# Estimates from a network trained on simulations

Formula, Method, Remark, Electron barrier height [eV]
gallium nitride/a-Zr0.9Sn0.1O2 interface, ML-r2SCAN with hybrid band edges, a learned potential made the glass; this method failed a lab check, 0.97
4H-SiC/a-Zn0.9Sc0.1O1.05 interface, ML-r2SCAN with hybrid band edges, a learned potential made the glass; this method failed a lab check, -1.69
amorphous Ge0.6Sr0.4O1.6 on GaN, ML-r2SCAN with hybrid band edges, a learned potential made the glass; this method failed a lab check, 1.31
SiGe3/a-Ca2Al2O5 interface, ML-r2SCAN with hybrid band edges, a learned potential made the glass; this method failed a lab check, 2.39
SiGe/a-BTbO3 interface, ML-r2SCAN with hybrid band edges, a learned potential made the glass; this method failed a lab check; 4f levels left out, 2.76
amorphous Al0.5B0.5O1.29N0.14 on GaN, ML-r2SCAN with hybrid band edges, a learned potential made the glass; this method failed a lab check, 3.58
gallium nitride/a-Ge0.9Zn0.1O1.9 interface, ML-r2SCAN with hybrid band edges, a learned potential made the glass; this method failed a lab check, 0.83
4H-SiC/a-Si0.8B0.2O1.38N0.35 interface, ML-r2SCAN with hybrid band edges, a learned potential made the glass; this method failed a lab check, 2.97
gallium antimonide/a-YTe0.91N0.39 interface, ML-r2SCAN with hybrid band edges, a learned potential made the glass; this method failed a lab check, 1.26
gallium nitride/a-Be0.7Al0.3O1.15 interface, ML-r2SCAN with hybrid band edges, a learned potential made the glass; this method failed a lab check, 2.93
amorphous Hf0.9Y0.1O1.95 on monolayer WSe2, ML-r2SCAN with hybrid band edges, a learned potential made the glass; this method failed a lab check, 1.65
4H-SiC/a-HfSnO4 interface, ML-r2SCAN with hybrid band edges, a learned potential made the glass; this method failed a lab check, -0.77
silicon/a-Tm2O3 interface, ML-r2SCAN with hybrid band edges, a learned potential made the glass; this method failed a lab check; 4f levels left out, 1.60
amorphous Ho0.5Sr0.5O1.07N0.12 on GaN, ML-r2SCAN with hybrid band edges, a learned potential made the glass; this method failed a lab check; 4f levels left out, 1.07
4H-SiC/a-Ga0.6Sc0.4O1.5 interface, ML-r2SCAN with hybrid band edges, a learned potential made the glass; this method failed a lab check, -0.19
amorphous ScN on SiGe, ML-r2SCAN with hybrid band edges, a learned potential made the glass; this method failed a lab check, 0.49
amorphous Lu0.6Sc0.4O1.29N0.14 on 4H-SiC, ML-r2SCAN with hybrid band edges, a learned potential made the glass; this method failed a lab check, 0.25
1L-WSe2/a-La0.8P0.2O1.7 interface, ML-r2SCAN with hybrid band edges, a learned potential made the glass; this method failed a lab check, 3.16
1L-MoS2/a-Si0.7Zr0.3O2 interface, ML-r2SCAN with hybrid band edges, a learned potential made the glass; this method failed a lab check, 2.59
1L-WS2/a-Zr0.6Si0.4O2 interface, ML-r2SCAN with hybrid band edges, a learned potential made the glass; this method failed a lab check, 1.65
gallium nitride/a-Si0.7Zr0.3O2 interface, ML-r2SCAN with hybrid band edges, a learned potential made the glass; this method failed a lab check, 3.18
4H-SiC/a-Al0.6B0.4O1.5 interface, ML-r2SCAN with hybrid band edges, a learned potential made the glass; this method failed a lab check, 1.74
amorphous Ba0.6Zr0.4O1.4 on 4H-SiC, ML-r2SCAN with hybrid band edges, a learned potential made the glass; this method failed a lab check, 0.10
gallium nitride/a-Ge0.6Sc0.4O1.1N0.47 interface, ML-r2SCAN with hybrid band edges, a learned potential made the glass; this method failed a lab check, 1.15
1L-WS2/a-Zr0.8Y0.2O1.9 interface, ML-r2SCAN with hybrid band edges, a learned potential made the glass; this method failed a lab check, 1.82
silicon/a-Ra0.7Ge0.3O1.3 interface, ML-r2SCAN with hybrid band edges, a learned potential made the glass; this method failed a lab check, 1.08
gallium nitride/a-Ge0.8Ti0.2O2 interface, ML-r2SCAN with hybrid band edges, a learned potential made the glass; this method failed a lab check, 1.31
amorphous Ge0.7Sn0.3O2 on monolayer MoS2, ML-r2SCAN with hybrid band edges, a learned potential made the glass; this method failed a lab check, -0.35
amorphous Ta0.9Be0.1O2.01N0.22 on GaN, ML-r2SCAN with hybrid band edges, a learned potential made the glass; this method failed a lab check, 1.06
InGaP2/a-Zr0.8Dy0.2O1.9 interface, ML-r2SCAN with hybrid band edges, a learned potential made the glass; this method failed a lab check; 4f levels left out, 1.55
indium phosphide/a-In2Ti2O7 interface, ML-r2SCAN with hybrid band edges, a learned potential made the glass; this method failed a lab check, 1.03
amorphous Ta0.6B0.4O2.1 on monolayer MoSe2, ML-r2SCAN with hybrid band edges, a learned potential made the glass; this method failed a lab check, 0.80